* LuLaBa2O5 (space group #14): ML-HSE06 predicted bandgap energy 4.6 eV
* WCuO3F2 (space group #59): ML-HSE06 predicted bandgap energy 4.2 eV
* MoSn15Te16 (space group #229): ML-HSE06 predicted bandgap energy 0.0 eV
* Ti2SnO6 (space group #12): ML-G0W0 with spin-orbit coupling predicted bandgap energy 4.0 eV
* PbLa2Li2I2O12 (space group #2): ML-HSE06 predicted bandgap energy 4.1 eV
* Cs2MnF4 (space group I4/mmm): ML-HSE06 predicted bandgap energy 5.2 eV
* Bi3NbO7 (space group C2221): ML-DD-RSH-CAM with spin-orbit coupling predicted bandgap energy 3.3 eV
* NbAgO3 (space group #62): ML-PBE0 predicted bandgap energy 3.5 eV
* FeCaCsS3 (space group #1): an ML model of an optimally tuned hybrid with spin-orbit coupling predicted bandgap energy 3.1 eV
* PdRuHf2Sb2 (space group #122): ML-HSE06 predicted bandgap energy 1.2 eV
* ordered Na0.5Li0.5VMoO6 (space group #8): ML-DD-r2SCANH with spin-orbit coupling predicted bandgap energy 4.3 eV
* CdLi2SiO4 (space group #2): ML-HSE06 predicted bandgap energy 4.6 eV
* ZnSrOS (space group #62): ML-HSE06 predicted bandgap energy 3.8 eV
* BiVMgCaO6 (space group #12): ML-HSE06 predicted bandgap energy 4.3 eV
* CoPO4 (space group #11): ML-GW (G₀W₀@r2SCAN) predicted bandgap energy 2.5 eV
* ordered Zr0.5Ti0.5B2C2 (space group #127): ML-HSE06 predicted bandgap energy 0.0 eV
* SrBaAsI (space group #160): ML-HSE06 predicted bandgap energy 2.0 eV
* AlGaSe3 (space group #12): ML-HSE06 predicted bandgap energy 2.1 eV
* Sr3IrO6 (space group R-3): ML-HSE06 predicted bandgap energy 2.3 eV
* MnAgF6 (space group #2): ML-HSE06 predicted bandgap energy 2.4 eV
* SrHg11Se4S8 (space group #1): ML-HSE06 predicted bandgap energy 0.8 eV
* CuZnV3NbO12 (space group #8): ML-HSE06 predicted bandgap energy 3.4 eV
* Rh3NiPb4O12 (space group #229): ML-HSE06 predicted bandgap energy 0.0 eV
* Hf5Rb4O12 (space group #18): ML-HSE06 predicted bandgap energy 5.2 eV